Estimates only: a machine-learned model predicted what each named method would give, and no value below is a calculation or measurement. Some random noise has been added.

ML-predicted HSE06 predicts the incremental interstitial binding energy for an extra Hf atom between lattice sites added to a dopant-vacancy complex of composition SbV in germanium (remark: all defects neutral) to be 2.88 eV.
ML-predicted r2SCAN work of separation for Ti(0001) on HfC(001) (rock salt structure) with an amount of N equivalent to 0.40 ML trapped beneath the film (remark: not checked against measurements): about 2.3 J/m².
For a substitutional Zn atom in the interfacial region of amorphous Ta0.7Ga0.3O2.2/Si(001) (remark: an idealized interface; a learned potential made the glass), we find the ML-predicted r2SCAN segregation energy (dopant energy at the best interface site minus that inside the semiconductor) to be 0.1 eV.
Density functional theory with ML-predicted r2SCAN puts the relaxed work of adhesion for a layer of Pb(111) on a substrate of Ta-ended 211 MAX-type Ta2AlC(0001) with Cl at 3/4 monolayer coverage sandwiched between them (remark: not checked against measurements) at 0.0 J/m2.
We consider the nearest-neighbour configuration of the Sc_i defect and a single C interstitial in Al2O3 (R-3c), for which the ML-predicted HSE06 neutral-state binding energy is 5.93 eV.
The ML-predicted r2SCAN data give the dopant segregation energy (positive if the dopant prefers the semiconductor interior to every interface site) for the vanadium interstitial at the interface that Si(001) forms with ScB12 (relaxed from COD 1511397) (remark: an idealized interface) as about -2.7 eV.
Property: interfacial work of separation (both surfaces relaxed, impurity retained by the one that binds it more strongly); system: TiN(001) on YTaO4(010) (M′-fergusonite structure) with S at 0.39 monolayer coverage between them (remark: not checked against measurements); ML-predicted r2SCAN value: 0.0 J/m2.
The segregation energy (energy change on moving the dopant from inside the semiconductor to its most stable interface site) obtained with ML-predicted r2SCAN for a substitutional Bi atom at the boundary between Si(001) and a film of Mo3Ge (remark: an idealized interface) is -1.51 eV.
For a system consisting of the Cu(111)/MnP-type NiGe(111) boundary decorated with Zr at an areal density of 7.4 nm^-2 (remark: this method has passed no lab check, and failed one on pairs that react), the ML-predicted r2SCAN+rVV10 separation energy per unit area (after relaxation, impurity kept on the side that minimizes the energy) is about 3.1 J/m2.
When an interface between Zr5Ge3 and Si(111) containing one Fe atom in an interstitial position (remark: an idealized interface) is treated with ML-predicted r2SCAN, the segregation energy (negative when the best interface site is more stable than a site inside the semiconductor) is -2.3 eV.
System: P substituting for Se directly beside Cr occupying one W site in monolayer WSe2; functional: ML-predicted HSE06; neutral binding energy (referenced to the two isolated neutral defects, positive if pairing is favoured): about 1.0 eV.
